Estimated by a model fitted to DFT

estimated r2SCAN+rVV10 gives Pnnm RuSb2(101) on Fm-3m ScN(100) an interface separation energy of 0.89 J m⁻².
estimated r2SCAN+rVV10 predicts that I4/mmm Pa(110) on P63/mmc Co(10-11) has an interface separation energy of 5.1 J m⁻².
estimated r2SCAN+rVV10 gives Na(100) grown on Zn<sub>2</sub>SnO<sub>4</sub>(100) [spinel (110)] (remark: this method failed a lab check: work of separation) an interface separation energy of 2.03 J m⁻².
estimated r2SCAN+rVV10 gives Pt(111) grown on Sm<sub>2</sub>O<sub>2</sub>Se(01-11) (remark: this method failed a lab check: work of separation) an interface separation energy of 1.52 J m⁻².
estimated r2SCAN+rVV10 predicts that P63/mmc YSF(0001) on P-3m1 Ac2O3(0001) has an interface separation energy of 1.43 J m⁻².
estimated r2SCAN+rVV10 gives VTc(111) grown on Ca<sub>2</sub>PI(0001) (remark: this method failed a lab check: work of separation) an interface separation energy of 0.8 J m⁻².
estimated r2SCAN+rVV10 gives Rh(100) grown on TiNiSn(100) (remark: this method failed a lab check: work of separation) an interface separation energy of 4.52 J m⁻².
estimated r2SCAN+rVV10 predicts that VIr<sub>3</sub>(110) grown on ZnSb(100) (remark: this method failed a lab check: work of separation) has an interface separation energy of 3.01 J m⁻².
estimated r2SCAN+rVV10 predicts that Cu(111) grown on Pt<sub>2</sub>B(10-10) has an interface separation energy of 3.26 J m⁻².
estimated r2SCAN+rVV10 gives Nb<sub>3</sub>Ge(110) grown on TiTc(110) an interface separation energy of 4.87 J m⁻².
estimated r2SCAN+rVV10 predicts that ScB<sub>12</sub>(111) grown on BaMg<sub>2</sub>As<sub>2</sub>(0001) (remark: this method failed a lab check: work of separation) has an interface separation energy of 1.56 J m⁻².
estimated r2SCAN+rVV10 predicts that Cs<sub>2</sub>Se<sub>3</sub>(010) grown on Nd<sub>2</sub>O<sub>2</sub>Se(01-11) has an interface separation energy of 0.38 J m⁻².
estimated r2SCAN+rVV10 gives rhombohedral LaAlO<sub>3</sub>(0001) grown on ScTaO<sub>4</sub>(010) an interface separation energy of 1.62 J m⁻².
estimated r2SCAN+rVV10 predicts that the interface between CuAu(101) and Mo<sub>2</sub>N(001) (remark: this method has passed no lab check, and failed one on pairs that react) has a work of interfacial separation per unit area of 2.79 J m⁻².
estimated r2SCAN+rVV10 predicts that Pd(111) grown on Bi<sub>2</sub>Te<sub>2</sub>Se(0001) (remark: this method failed a lab check: work of separation) has an interface separation energy of 1.57 J m⁻².
estimated r2SCAN+rVV10 predicts that LaTe(100) grown on OsSb<sub>2</sub>(101) (remark: this method failed a lab check: work of separation) has an interface separation energy of 1.82 J m⁻².
estimated r2SCAN+rVV10 predicts that HfB<sub>12</sub>(100) grown on SrCO<sub>3</sub>(101) (remark: this method failed a lab check: work of separation) has an interface separation energy of 1.11 J m⁻².
estimated r2SCAN+rVV10 predicts that Hf(0001) on Ta-ended Ta2B(001) (CuAl2 structure) (remark: this method has passed no lab check, and failed one on pairs that react) has a work of interfacial separation per unit area of 4.14 J m⁻².
estimated r2SCAN+rVV10 predicts that Cs(111) grown on BaMg<sub>2</sub>P<sub>2</sub>(0001) (remark: this method failed a lab check: work of separation) has an interface separation energy of 0.28 J m⁻².
estimated r2SCAN+rVV10 gives LaPd<sub>3</sub>(111) grown on Ta<sub>2</sub>GaC(0001) an interface separation energy of 3.91 J m⁻².
estimated r2SCAN+rVV10 gives Mo(100) grown on Ni<sub>2</sub>Ge(001) an interface separation energy of 4.7 J m⁻².
estimated r2SCAN+rVV10 gives Ta<sub>2</sub>Se(001) grown on CaTe(100) (remark: this method failed a lab check: work of separation) an interface separation energy of 0.37 J m⁻².
estimated r2SCAN+rVV10 predicts that hexagonal C(0001) grown on ScSe(100) has an interface separation energy of 0.31 J m⁻².
estimated r2SCAN+rVV10 predicts that the interface between TiN(001) and Y<sub>2</sub>Si<sub>2</sub>O<sub>7</sub>(111) (remark: this method failed a lab check: a work of adhesion's change between two substrates) has a work of interfacial separation per unit area of 0.95 J m⁻².